A fitted model's guesses for real and hypothetical materials.

[ML-HSE06 with spin–orbit coupling] interface of In0.5Ga0.5As0.9375P0.0625 with InxAl1−xAs (x = 0.6875) grown on InAs0.25P0.75(110) (remark: this method failed a lab check): VBO (In0.5Ga0.5As0.9375P0.0625 − In0.6875Al0.3125As) = 0.15 eV
[ML-HSE06 with spin–orbit coupling] interface of InxAl1−xAs (x = 0.6875) with InxAl1−xAs (x = 0.25) grown on InP(001) (remark: this method failed a lab check): VBO (In0.6875Al0.3125As − In0.25Al0.75As) = 0.20 eV
[ML-HSE06 with spin–orbit coupling] interface of AlAs1−xSbx (x = 0.0625) with AlxGa1−xAs (x = 0.625) grown on GaAs(110) (remark: this method failed a lab check): VBO (AlAs0.9375Sb0.0625 − Al0.625Ga0.375As) = -0.04 eV
[ML-HSE06 with spin–orbit coupling] interface of GaAs with Al0.5Ga0.5As0.75P0.25 grown on GaAs(110) (remark: this method failed a lab check): VBO (GaAs − Al0.5Ga0.5As0.75P0.25) = 0.38 eV
[ML-HSE06 with spin–orbit coupling] In0.3125Ga0.6875As/Al0.9375Ga0.0625As0.5Sb0.5 on In0.3125Al0.6875As(110) (remark: this method failed a lab check): VBO (In0.3125Ga0.6875As − Al0.9375Ga0.0625As0.5Sb0.5) = -0.07 eV
[ML-HSE06 with spin–orbit coupling] In0.1875Al0.8125As0.6875P0.3125/In0.3125Al0.1875Ga0.5As on In0.5Al0.5As(001) (remark: this method failed a lab check): VBO (In0.1875Al0.8125As0.6875P0.3125 − In0.3125Al0.1875Ga0.5As) = -0.37 eV
[ML-HSE06 with spin–orbit coupling] interface of Zn0.75Mg0.25Se0.25Te0.75 with InxAl1−xAs (x = 0.75) grown on AlAs0.25Sb0.75(001) (remark: this method failed a lab check): VBO (Zn0.75Mg0.25Se0.25Te0.75 − In0.75Al0.25As) = -0.25 eV
[ML-HSE06 with spin–orbit coupling] InP/In0.5625Al0.25Ga0.1875As on GaSb(001) (remark: this method failed a lab check): VBO (InP − In0.5625Al0.25Ga0.1875As) = -0.25 eV
[ML-HSE06 with spin–orbit coupling] In0.1875Al0.8125N/In0.25Al0.75N on AlN(0001) (remark: this method failed a lab check): VBO (In0.1875Al0.8125N − In0.25Al0.75N) = -0.18 eV
[ML-HSE06 with spin–orbit coupling] interface of AlSb with In0.1875Al0.8125As0.6875Sb0.3125 grown on In0.5Ga0.5P0.5Sb0.5(001) (remark: this method failed a lab check): VBO (AlSb − In0.1875Al0.8125As0.6875Sb0.3125) = 0.38 eV
[ML-HSE06 with spin–orbit coupling] Hg0.25Zn0.25Mg0.5S/GaAs0.8125P0.1875 on GaAs(001) (remark: this method failed a lab check): VBO (Hg0.25Zn0.25Mg0.5S − GaAs0.8125P0.1875) = -1.56 eV
[ML-HSE06 with spin–orbit coupling] interface of GaAs1−xSbx (x = 0.9375) with In0.25Al0.75As0.375Sb0.625 grown on InAs(001) (remark: this method failed a lab check): VBO (GaAs0.0625Sb0.9375 − In0.25Al0.75As0.375Sb0.625) = 0.49 eV